README: all listed values are machine-learned estimates of what the stated method would give and should not be cited as calculations or measurements. Some random noise has been added.

The E_bind (neutral defects, positive if bound) obtained with estimated hybrid DFT (HSE06) for interstitial manganese adjacent to interstitial tungsten in zinc-blende GeSi (F4̄3m, cubic, ordered mixed crystal) is 0.3 eV.
Note on the scandium-lanthanum pair (Scᵢ–La_Si) in zinc-blende Si₀.₅Ge₀.₅ (ordered alloy structure): binding energy (positive means attraction) for neutral pair from neutral constituents with estimated hybrid DFT (HSE06) is about 2.4 eV.
The estimated r2SCAN+rVV10 data give the relaxed work of adhesion for the W(110)-on-WO2(111) interface carrying manganese at 7.3 atoms per nm² (remark: this method has passed no lab check, and failed one on pairs that react) as 2.68 J/m2.
The estimated hybrid DFT (HSE06) result for the pairing energy for neutral pair from neutral constituents (energy released on pairing) of the Cu-Sb pair (Cu_i–Sb_Ga) in CuAu-I ordered In0.5Ga0.5As (ordered alloy structure) is about 0.42 eV.
The estimated DFT (r2SCAN) data give the best-site segregation energy (interface minus semiconductor interior) for antimony at a site normally held by Si located at the SiGe(100)/V3Ge (relaxed from COD 1538974) boundary (remark: an idealized interface) as -1.2 eV.
As for TiN(001) bonded to ZnTiO3(10-14) with an amount of fluorine equivalent to 0.21 ML in between (remark: not checked against measurements), the interfacial work of separation with estimated DFT (r2SCAN) comes out at 0.9 J/m2.
The estimated hybrid DFT (HSE06) value of the E_bind (neutral defects, isolated defects minus complex) for the Hf_i–Si_O complex in hexagonal lanthanum oxide (P-3m1, #164) is about 3.0 eV.
As for an interstitial boron atom at the interface of Si(110) with an overlayer of Ca5Ge3 (remark: an idealized interface), the segregation energy per atom (most stable interface position minus a position inside the semiconductor) with estimated DFT (r2SCAN) comes out at -4.0 eV.
The segregation energy (energy change on moving the dopant from inside the semiconductor to its most stable interface site) obtained with estimated DFT (r2SCAN) for the Au_i defect at the interface between Cr and SiGe(100) (remark: an idealized interface) is -2.3 eV.
Modelling the Re2P (relaxed from COD 9009204)/Si(100) heterointerface hosting the Fe_i defect (remark: an idealized interface) with estimated DFT (r2SCAN), one finds that the bulk-to-interface transfer energy (dopant energy at the best interface site minus that in the semiconductor) is about -2.6 eV.
Estimated DFT (r2SCAN) predicts the interface segregation energy for a substitutional sulfur atom in the interfacial region of Sc/Ge(111) (remark: an idealized interface) to be -4.33 eV.
For substitutional boron on the Ge site sitting between the Rh film and the Ge(100) surface (remark: an idealized interface), estimated DFT (r2SCAN) gives the interfacial dopant segregation energy as -0.2 eV.
In the case of Nb on Si's site next to P on Ge's site in zinc-blende SiGe (F-43m, an ordered alloy), the E_bind (neutral defects, positive = bound) from estimated hybrid DFT (HSE06) is 1.5 eV.
For Sb(0001)/W2B(101) with carbon at 4.9 atoms per nm² between film and substrate (remark: this method has passed no lab check, and failed one on pairs that react), the relaxed work of separation (cost per unit area of detaching the film, with the impurity on the more favourable face) expected from estimated r2SCAN+rVV10 is about 1.3 J/m2.
Estimated r2SCAN+rVV10 | a layer of RuAl(110) on a substrate of TaB(111) with fluorine at a dose of 9.8e14 cm^-2 sandwiched between them (remark: this method has passed no lab check, and failed one on pairs that react) | impurity-modified work of separation | 0.88 J/m2
What does estimated DFT (r2SCAN) give for the dopant segregation energy (best interface site relative to the semiconductor interior, negative if the interface is preferred) of the Mn_i defect in the interfacial region of Er3Si5 (AlB2 type with ordered vacancies)/Si(110) (remark: an idealized interface)? about -2.5 eV.
Our estimated hybrid DFT (HSE06) estimate of the pair binding energy (> 0 is attractive) for neutral pair from neutral constituents for Be on Si's site next to interstitial Li in diamond cubic Si (Fd-3m) is about 1.9 eV.
Using estimated DFT (r2SCAN), we find that the dopant segregation energy (positive if the dopant prefers the semiconductor interior to every interface site) for an interstitial aluminum atom at the interface between ZrGe2 and Ge(100) (remark: an idealized interface) is -3.09 eV.
